These calculated values have been blurred a little, so none is exact.

The short answer is that the approximate DFT (r2SCAN) lowest energy found relative to the nearest-neighbour configuration for defects 3.85 Å apart in charge state +2 for a Bi substitutional paired with a Bi substitutional in c-silicon is -0.2 eV.
Our approximate PBE0 estimate of the metastable (+6/+5) defect level above the top of the valence band for O-site F paired with O-site N in rutile germanium dioxide (P4_2/mnm, tetragonal) (remark: F_O–N_O(+6) may not be converged; the host may rearrange around F_O–N_O(+6)) is about 0.0 eV.
Modelling Br migration by the interstitial mechanism in WS2 (P63/mmc, bulk 2H, charge +1) with approximate DFT (r2SCAN), one finds that the 2D migration barrier in the (0 0 1) plane is 0.59 eV.
When Si-site Al paired with an O monovacancy in low quartz (silica) is treated with approximate PBE0, the association energy for Al_Si′ + V_O^•• ⇌ (Al_Si–V_O)^• (energy released on pairing) is about 3.18 eV.
The approximate hybrid DFT (HSE06) data give the metastable (+2/+1) defect level below the bottom of the conduction band for O-site C paired with In-site Zr in c-indium oxide (remark: C_O–Zr_In(+2) has rearranged away from the named sites) as about 0.01 eV.
The short answer is that the approximate DFT (r2SCAN) lowest energy found relative to the nearest-neighbour configuration for defects 4.4 Å apart in charge state 0 for Si on C's site next to Ti on Si's site in 4H-SiC (P63mc) is 0.4 eV.
The approximate hybrid DFT (HSE06) result for the (+2/−1) defect level below the bottom of the conduction band of N-site C paired with N-site C in wurtzite gallium nitride (P6_3mc, hexagonal) is 1.83 eV.
The entry for Sc migration by the vacancy mechanism in GaSb (F-43m, zinc-blende, on Ga's site, paired with a vacancy of Ga, charge -3) records the approximate DFT (r2SCAN) energy at the top of the highest solute-atom jump as about 0.99 eV.
For In0.9375Ga0.0625As0.625Sb0.375/InAs on GaSb(001) (remark: a layer has next to no gap), the valence-band offset (In0.9375Ga0.0625As0.625Sb0.375 minus InAs) expected from approximate HSE06 + SOC is 0.36 eV.
